Task: estimate the ML-r2SCAN result for Hf3NiRhCaAl3 (space group Amm2, #38).
Answer: single-crystal elastic constant C13 90 GPa

Q: What does ML-r2SCAN give for PdCu3Ti4 (space group P4/mmm, #123)?
A: The single-crystal elastic constant C13 is 128 GPa.

Task: estimate the ML-r²SCAN+rVV10 result for BiIn7V8O28 (space group C2, #5).
Answer: single-crystal elastic constant C13 98 GPa

Task: estimate the ML-r2SCAN result for Sn3IrPd2In3 (space group P-62m, #189).
Answer: single-crystal elastic constant C13 81 GPa